Estimates, from a fitted model

For each compound: ML-estimated formation enthalpy [eV/atom]; ML-estimated bulk modulus B [gigapascals]; ML-estimated total thermal conductivity [W/mK]; ML-estimated highest zone-centre phonon frequency [cm⁻¹]; ML-estimated shear modulus [GPa]
BaSb -1.1 31.4 1.44 152 16.9
CdSb4 -0.02 38.3 1.24 166 17.3
RbBrF4 -1.7 14.8 0.71 540 7.1
Pt9Mn7 -0.46 183 31.8 237 89
BaBr3K -2.4 18.1 0.80 158 8.5
B9Fe15Tm2 -0.32 209 14.3 656 116
Li2Nb4Cd4SeO18 -2.2 109 1.36 913 42.4
Al2ZnCu -0.17 98 90 338 51
NiGa2H8 0.04 15.3 3.72 2306 10.6
chromium molybdate -2.1 57 3.39 975 31.8
F6Tl2Ca -2.6 45.2 1.40 474 17.2
CsCl2IO2 -1.1 11.6 0.474 686 5.9
BeNa9As3S10 -1.0 24.8 1.04 515 12.5
In2Te3O9 -1.4 46.5 1.80 789 24.9
Mo3In 0.04 209 29.3 273 104
BiFe3In2O9 -1.7 174 3.72 665 66